orthorhombic PScZr$_2$ (Cmcm) / ML-DFT-r2SCAN / longitudinal sound velocity v$_L$: 5.89 km s⁻¹
tetragonal InOSr (P4/nmm) / ML-DFT-r2SCAN / longitudinal sound velocity v$_L$: 4.22 km s⁻¹
NdSeF (P4/nmm) / ML-DFT-r2SCAN / longitudinal sound velocity v$_L$: 4.86 km s⁻¹
tetragonal Ru$_4$TaV$_3$ (P4/mmm) / ML-DFT-r2SCAN / longitudinal sound velocity v$_L$: 5.90 km s⁻¹
trigonal Cu$_3$Fe$_4$Ni$_2$ (P$\bar{3}$m1) / ML-DFT-r2SCAN / longitudinal sound velocity v$_L$: 5.59 km s⁻¹
tetragonal AcN$_4$PZn$_2$ (I$\bar{4}$2m) / ML-DFT-r2SCAN / longitudinal sound velocity v$_L$: 6.08 km s⁻¹
rhombohedral Cu$_3$Ga$_2$Te$_2$ (R$\bar{3}$m) / ML-DFT-r2SCAN / longitudinal sound velocity v$_L$: 3.05 km s⁻¹
cubic BCrMnSi (F$\bar{4}$3m) / ML-DFT-r2SCAN / longitudinal sound velocity v$_L$: 8.41 km s⁻¹
monoclinic In$_3$Pd$_2$Y$_4$ (C2/m) / ML-DFT-r2SCAN / longitudinal sound velocity v$_L$: 4.04 km s⁻¹
tetragonal K$_7$Mn$_7$Nb$_3$S$_{18}$ (P4/mnc) / ML-r2SCAN+rVV10 / longitudinal sound velocity v$_L$: 4.03 km s⁻¹
rhombohedral Pt$_2$RhSn$_4$ (R$\bar{3}$m) / ML-DFT-r2SCAN / longitudinal sound velocity v$_L$: 4.06 km s⁻¹
tetragonal Co$_4$IrPd$_3$ (I4/mmm) / ML-DFT-r2SCAN / longitudinal sound velocity v$_L$: 5.08 km s⁻¹
hexagonal Au$_2$Cu$_3$La (P6/mmm) / ML-DFT-r2SCAN / longitudinal sound velocity v$_L$: 3.78 km s⁻¹
Y$_2$MnFe$_3$ intermetallic (R$\bar{3}$m, rhombohedral) / ML-DFT-r2SCAN / longitudinal sound velocity v$_L$: 4.60 km s⁻¹
rhombohedral Al$_7$AuCa$_3$Cu$_4$Ni (R$\bar{3}$m) / ML-DFT-r2SCAN / longitudinal sound velocity v$_L$: 5.52 km s⁻¹
monoclinic Cu$_3$FeIrRh$_5$W$_4$ (P2/m) / ML-DFT-r2SCAN / longitudinal sound velocity v$_L$: 5.24 km s⁻¹
orthorhombic AuGaNiSc (Pmmm) / ML-DFT-r2SCAN / longitudinal sound velocity v$_L$: 4.22 km s⁻¹
orthorhombic AsNi$_4$SiTi$_2$ (Pnma) / ML-DFT-r2SCAN / longitudinal sound velocity v$_L$: 6.51 km s⁻¹
orthorhombic Au$_9$In$_3$Mg$_7$Rh$_7$Sn$_7$ (Pmmm) / ML-DFT-r2SCAN / longitudinal sound velocity v$_L$: 4.04 km s⁻¹
VN3S2Cl2 (P-1) / ML-r2SCAN+rVV10 / longitudinal sound velocity v$_L$: 3.46 km s⁻¹
monoclinic Ge$_2$Li$_2$Te$_3$ (Cm) / ML-r2SCAN+rVV10 / longitudinal sound velocity v$_L$: 3.17 km s⁻¹
hexagonal InLaO$_2$ (P6$_3$/mmc) / ML-DFT-r2SCAN / longitudinal sound velocity v$_L$: 4.21 km s⁻¹
cubic Al$_{17}$Ru$_3$ (Im$\bar{3}$) / ML-DFT-r2SCAN / longitudinal sound velocity v$_L$: 7.48 km s⁻¹
tetragonal CaGeRu$_2$Si (I4mm) / ML-DFT-r2SCAN / longitudinal sound velocity v$_L$: 5.60 km s⁻¹
trigonal Cu$_3$Hf$_4$Pt$_2$ (P$\bar{3}$m1) / ML-DFT-r2SCAN / longitudinal sound velocity v$_L$: 3.80 km s⁻¹
orthorhombic F$_2$MgO$_3$SrZr (Pbcm) / ML-DFT-r2SCAN / longitudinal sound velocity v$_L$: 6.06 km s⁻¹
orthorhombic P$_2$PdTa (Pnma) / ML-DFT-r2SCAN / longitudinal sound velocity v$_L$: 5.56 km s⁻¹
tetragonal Mg$_{12}$Sc (I4/mmm) / ML-DFT-r2SCAN / longitudinal sound velocity v$_L$: 6.51 km s⁻¹
Ba8HC4N2O (R3) / ML-DFT-r2SCAN / longitudinal sound velocity v$_L$: 3.34 km s⁻¹
hexagonal NNiV$_2$ (P6$_3$/mmc) / ML-DFT-r2SCAN / longitudinal sound velocity v$_L$: 7.69 km s⁻¹
rhombohedral Al$_3$O$_4$Sc (R$\bar{3}$m) / ML-DFT-r2SCAN / longitudinal sound velocity v$_L$: 8.94 km s⁻¹
V8Ga2Ge (C2/m) / ML-DFT-r2SCAN / longitudinal sound velocity v$_L$: 6.09 km s⁻¹